Compound & Symmetry & Case & Functional & Remark & Result \\
\hline
film of rock-salt KI(100) on orthorhombic Rh2S3(001) & - & - & ML-r²SCAN+rVV10 & this method failed a lab check & ideal work of separation 0.47 J m⁻² \\
GeSe monolayer/Cu(111) interface & - & - & ML-r²SCAN+rVV10 & - & ideal work of separation (unrelaxed) 1.21 J m⁻² \\
Hf0.46La0.33B0.21O0.49N0.83 glass & - & - & ML-r²SCAN & a learned potential made the glass & DC dielectric constant 22.9 \\
SiO2–ZnO–Y2O3–Na2O glass (77 mol% SiO2, 16 mol% ZnO, 4.8 mol% Y2O3, 2.1 mol% Na2O) & - & - & ML-r²SCAN+rVV10 & a learned potential made the glass & modulus of elasticity 66 GPa \\
Rb3Al2C12N33 & #102 & - & ML-HSE06 & - & electronic dielectric constant 2.52 \\
YCuHg2(001) slab & #129 & - & ML-r²SCAN & - & vacuum work function 4.14 eV \\
KTlHfCl6 & #163 & - & ML-r²SCAN+rVV10 & - & estimated bandgap energy 4.01 eV \\
Ni20Al3B6 & Fm-3m & - & ML-r²SCAN & - & bare plasma frequency ω_pl 2.62 eV \\
bilayer Cu2WS4 & - & - & ML-r²SCAN+rVV10 & this method failed a lab check & W_sep 0.274 J m⁻² \\
Sr6Sn5 & #71 & - & ML-r²SCAN & - & bare plasma frequency ω_pl 1.67 eV \\
Ca5In4RuO13 & #9 & - & ML-HSE06 with spin-orbit coupling where it matters & - & average electron effective mass 4.3 m_e \\
FrPbAgAs2S5(111) slab & #2 & - & ML-r²SCAN & - & ionisation energy 4.71 eV \\
Ga0.375In0.625As–GaP0.375As0.625 heterointerface, strained to InP (001) & - & - & ML-HSE06+SOC & this method failed a lab check & CBM of GaAs0.625P0.375 relative to In0.625Ga0.375As 0.47 eV \\
Ca(001) bonded to N-terminated Ta2N(11−21) & - & - & ML-r²SCAN+rVV10 & this method failed a lab check & ideal work of separation 1.80 J m⁻² \\
Si0.67La0.33O1.6N0.16 glass & - & - & ML-r²SCAN & a learned potential made the glass & estimated band gap including tail states 3.86 eV \\
HgCd2Se3 & Cc & neutral Se vacancy, Se-rich & ML-r²SCAN+rVV10 & - & E_form 1.90 eV \\